Every entry in this file is a machine-learned estimate of what the listed functional would return, not a calculated or measured result. Some random noise has been added.

Applied to the Cl interstitial with a substitutional Fe atom as its nearest neighbour in germanium, ML-predicted HSE06 gives the pair dissociation energy (energy needed to split the neutral pair into isolated neutral defects) as about 0.7 eV.
The interfacial work of separation (both surfaces relaxed, impurity retained by the one that binds it more strongly) obtained with ML-predicted r2SCAN+rVV10 for the Cu(111)/pseudobrookite-type Ta3N5(011) boundary decorated with 0.61 ML of N (remark: this method failed its lab check) is about 0.38 J/m2.
In this work, the segregation energy (dopant energy at the best interface site minus that inside the semiconductor) for the NbB/Si(001) interface with an extra Co atom between lattice sites (remark: an idealized interface) at the ML-predicted r2SCAN level is -2.34 eV.
For interstitial S and an extra Cl atom between lattice sites in adjacent positions in the SnO lattice, the complex binding energy (sum of the two neutral formation energies minus that of the neutral pair) expected from ML-predicted HSE06 is about 0.43 eV.
For an extra N atom between lattice sites trapped by the dopant-decorated vacancy Te2V in Ge (Fd-3m) (remark: all defects neutral), the incremental interstitial binding energy expected from ML-predicted HSE06 is about 2.0 eV.
The ML-predicted r2SCAN value of the relaxed work of separation (impurity left on the energetically preferred surface) for the Au(111)/OsO2(110) (rutile structure) interface after the addition of 12.8 atoms/nm² of S (remark: not checked against measurements) is 0.4 J/m².
Next is substitutional Si on the O site and a single In atom replacing Al on neighbouring sites in rhombohedral LaAlO3, where ML-predicted HSE06 puts the binding energy (drop in energy from two distant neutral defects to one neutral pair) at 0.00 eV.
Q: What is the ML-predicted HSE06 pairwise binding energy for the 1NN complex of the Sc_Ce substitutional defect with a single Zn atom replacing Ce in fluorite CeO2 (remark: all defects neutral)? A: 0.32 eV.
With exchange and correlation described by ML-predicted HSE06, the neutral binding energy (referenced to the two isolated neutral defects, positive if pairing is favoured) for rhombohedral LaAlO3 with one Na atom in an interstitial position sitting right next to the Zr_i defect is about 0.6 eV.
Here the interstitial trapping energy for the complex formed when interstitial Mn joins a monovacancy with one Te substituted in its first shell in Ge (Fd-3m) (remark: all defects neutral) is given by ML-predicted HSE06 as 2.9 eV.
In the case of Si (Fd-3m) containing an interstitial Li atom attached to a vacancy with three B on neighbouring lattice sites, the trap binding energy (last interstitial only, all species neutral, positive if trapped) from ML-predicted HSE06 is 2.1 eV.
Note that the ML-predicted r2SCAN segregation energy per atom (most stable interface position minus a position inside the semiconductor) for a single Mo interstitial in the interfacial region of V3Pd/Si(110) (remark: an idealized interface) is about -2.78 eV.
Within ML-predicted r2SCAN+rVV10, the interfacial work of separation (both surfaces relaxed, impurity retained by the one that binds it more strongly) for Cd(0001) on B-ended ScB2(11-21) (aluminium diboride structure) with 1.1e15 F atoms per square centimetre trapped beneath the film (remark: this method has passed no lab check, and failed one on pairs that react) comes to 0.43 J/m2.
With the ML-predicted r2SCAN functional, the segregation energy (final minus initial energy as the dopant leaves the semiconductor interior for the best interface site) for the Sc interstitial at the interface that Si(001) forms with Nb3Rh (remark: an idealized interface) works out to about -2.58 eV.
